Estimates for ideal, clean interfaces

[ML-predicted r2SCAN+rVV10] NbAs (103) on top of TiAl₃ (112): W_sep = 2.49 J/m²
[ML-predicted r2SCAN+rVV10] PbS (111) on top of HfS₂ (0001): W_sep = 0.24 J/m²
[ML-predicted r2SCAN+rVV10] Pt (110) on top of TlInS₂ (101̄2) (remark: this method failed a lab check: work of separation): W_sep = 2.22 J/m²
[ML-predicted r2SCAN+rVV10] ThGe (100) on top of Sr₂ZnN₂ (001) (remark: this method failed a lab check: work of separation): W_sep = 0.84 J/m²
[ML-predicted r2SCAN+rVV10] V₃Ge (111) on top of Mg (0001): W_sep = 2.32 J/m²
[ML-predicted r2SCAN+rVV10] AuSn (101̄0) on top of RbCl (100) (remark: this method failed a lab check: work of separation): W_sep = 0.24 J/m²
[ML-predicted r2SCAN+rVV10] Sc₅Si₃ (0001) on top of CsN₃ (100) (remark: this method failed a lab check: work of separation): W_sep = 1.22 J/m²
[ML-predicted r2SCAN+rVV10] Fe₂B (001) on top of HfN (100): W_sep = 3.07 J/m²
[ML-predicted r2SCAN+rVV10] YNi₂ (110) on top of Ru (101̄1): W_sep = 4.62 J/m²
[ML-predicted r2SCAN+rVV10] TiRu (110) on top of TaN (101̄0) (P6̄m2): W_sep = 3.64 J/m²
[ML-predicted r2SCAN+rVV10] RbLuSe₂ (101̄4) on top of TlAgTe (101): W_sep = 0.47 J/m²
[ML-predicted r2SCAN+rVV10] Fm-3m Pb(100) on I-42d ZnSnSb2(110) (remark: this method failed a lab check: work of separation): W_sep = 0.73 J/m²
[ML-predicted r2SCAN+rVV10] W₅Si₃ (101) on top of CoAl (110): W_sep = 3.99 J/m²
[ML-predicted r2SCAN+rVV10] CoO (100) on top of SrN₆ (001): W_sep = 0.75 J/m²
[ML-predicted r2SCAN+rVV10] La₂O₂S (011̄1) on top of Sr₂NI (101̄1): W_sep = 0.53 J/m²
[ML-predicted r2SCAN+rVV10] Fddd TiGe2(111) on R-3m NaErS2(10-14) (remark: this method failed a lab check: work of separation): W_sep = 0.46 J/m²
[ML-predicted r2SCAN+rVV10] Pd₄Se (100) on top of Cu₂ZnSnS₄ (001) (remark: this method failed a lab check: work of separation): W_sep = 1.91 J/m²
[ML-predicted r2SCAN+rVV10] CoGa₃ (001) on top of TaN (112̄0) (P6̄2m): W_sep = 2.4 J/m²
[ML-predicted r2SCAN+rVV10] I4/mmm MoSi2(001) on Pm-3m ScAl3(100): W_sep = 2.69 J/m²
[ML-predicted r2SCAN+rVV10] Tc (101̄0) on top of Nb₂Se₃ (101̄): W_sep = 1.92 J/m²
[ML-predicted r2SCAN+rVV10] YZn (100) on top of W₅Si₃ (100): W_sep = 3.11 J/m²
[ML-predicted r2SCAN+rVV10] Co₂MnSi (110) on top of NiF₂ (110) (remark: this method failed a lab check: work of separation): W_sep = 0.8 J/m²
[ML-predicted r2SCAN+rVV10] Nb (110) on a SnO2-ended cubic perovskite-structured BaSnO₃ (001) substrate (remark: this method failed a lab check: a work of adhesion's change between two substrates): W_sep = 3.46 J/m²
[ML-predicted r2SCAN+rVV10] Ta₂C (011̄1) on top of cubic ZnS (100) (remark: this method failed a lab check: work of separation): W_sep = 2.23 J/m²
[ML-predicted r2SCAN+rVV10] Ti₃SiC₂ (0001) on top of CuInO₂ (112̄0) (remark: this method failed a lab check: work of separation): W_sep = 4.31 J/m²
[ML-predicted r2SCAN+rVV10] Ti₃Ge (101) on top of FeAs₂ (010) (remark: this method failed a lab check: work of separation): W_sep = 3.03 J/m²
[ML-predicted r2SCAN+rVV10] Zr₂Ni (211) on top of HfTe₅ (021): W_sep = 2.94 J/m²
[ML-predicted r2SCAN+rVV10] SrTl (111) on top of GdScO₃ (110) (remark: this method failed a lab check: work of separation): W_sep = 1.34 J/m²
[ML-predicted r2SCAN+rVV10] ZrIr₃ (100) on top of MoB (001): W_sep = 5.57 J/m²
[ML-predicted r2SCAN+rVV10] TiTc (111) on top of TbHg (111): W_sep = 3.43 J/m²
[ML-predicted r2SCAN+rVV10] CoSi₂ (111) on top of YGa₂ (0001): W_sep = 2.8 J/m²
[ML-predicted r2SCAN+rVV10] Fe (110) on a rock salt-structured KBr (001) substrate (remark: this method failed a lab check: a work of adhesion's change between two substrates): W_sep = 0.43 J/m²